Estimated by a model fitted to DFT

[surrogate HSE06] wurtzite GaN, Si on N's site next to interstitial Be (remark: shallow levels aren't counted): charge transition level (+3/+2) below the conduction band minimum = 2.89 eV
[ML-HSE06] hexagonal La2O3, C on La's site next to Nb on La's site (remark: shallow levels aren't counted): depth of the -3/-4 level below the CBM = 0.92 eV